Estimated by a model fitted to DFT

We ran ML-estimated hybrid DFT (HSE06) on the hydrogen-arsenic pair (H_i–As_O) in monoclinic hafnium(IV) oxide (remark: shallow levels aren't counted) and found that its transition level (+2/0) above Ev is 2.19 eV.
When the nitrogen-chlorine pair (N_C–Cl_C) in 4H-carborundum is calculated with estimated hybrid DFT (HSE06) (remark: shallow levels aren't counted), the acceptor level (0/−1) below Ec is 0.03 eV.
We ran estimated hybrid DFT (HSE06) on the vacancy-arsenic pair (V_Al–As_O) in θ-aluminum(III) oxide [C2/m] and found that its Eb (neutral pair from neutral constituents, positive = bound) is 6.74 eV.
When the palladium-phosphorus pair (Pd_Si–P_Si) in diamond cubic elemental silicon is calculated with ML-predicted hybrid DFT (HSE06) (remark: shallow levels aren't counted), the donor level (+1/0) above Ev is 0.55 eV.
When the oxygen-bismuth pair (O_C–Bi_C) in diamond (carbon) is calculated with estimated hybrid DFT (HSE06), the Eb (Bi_C^{×} + O_C^{×} -> (Bi_C–O_C)^{×}, positive = bound) is 5.08 eV.
We ran ML-estimated hybrid DFT (HSE06) on the oxygen-zirconium pair (O_i–Zr_Si) in beta-trisilicon tetranitride [P6_3/m] and found that its Eb (Zr_Si^{×} + O_i′′ -> (Zr_Si–O_i)′′, positive = bound) is 1.25 eV.
When interstitial rhenium diffusion in wurtzite beryllium monoxide (2+ charge state) is calculated with estimated DFT (r2SCAN), the migration barrier is 2.08 eV.
We ran ML-predicted hybrid DFT (HSE06) on Sn on Ga's site next to interstitial Be in wurtzite GaN [P63mc] and found that its Eb (neutral pair from neutral constituents, positive = bound) is 0.06 eV.
When the potassium-potassium pair (K_i–K_i) in zinc blende boron nitride is calculated with ML-hybrid DFT (HSE06), the Eb (K_i^{•} + K_i^{•} + 2 e⁻ -> (K_i–K_i)^{×}, positive = bound) is 0.16 eV.
When the lithium-vacancy pair (Li_i–V_O) in c-diindium trioxide is calculated with estimated hybrid DFT (HSE06), the Eb (neutral pair from neutral constituents, positive = bound) is -0.02 eV.
We ran estimated hybrid DFT (HSE06) on the tantalum-calcium pair (Ta_Al–Ca_Al) in wurtzite aluminium nitride (remark: shallow levels aren't counted) and found that its acceptor ionization energy (0/−1) is 4.88 eV.
We ran ML-estimated hybrid DFT (HSE06) on the zirconium-gallium pair (Zr_i–Ga_O) in baddeleyite (zirconium(IV) oxide) and found that its Eb (Ga_O′′ + Zr_i^{••} -> (Ga_O–Zr_i)^{×}, positive = bound) is 2.09 eV.
When interstitial bromine diffusion in hexagonal lanthanum sesquioxide (1+ charge state) is calculated with ML-estimated DFT (r2SCAN), the migration barrier is 1.07 eV.
When interstitial tungsten diffusion in zinc blende gallium(III) antimonide (2+ charge state) is calculated with ML-predicted hybrid DFT (HSE06), the migration barrier is 1.3 eV.
We ran surrogate hybrid DFT (HSE06) on the strontium-boron pair (Sr_Hf–B_Hf) in monoclinic ordered Hf0.5Zr0.5O2 [Pc] (compositionally ordered alloy) and found that its Eb (B_Hf′ + Sr_Hf^{×} -> (B_Hf–Sr_Hf)′, positive = bound) is 1.91 eV.
We ran ML-predicted hybrid DFT (HSE06) on the tin-lanthanum pair (Sn_Ga–La_Ga) in monoclinic gallium sesquioxide and found that its Eb (neutral pair from neutral constituents, positive = bound) is -0.02 eV.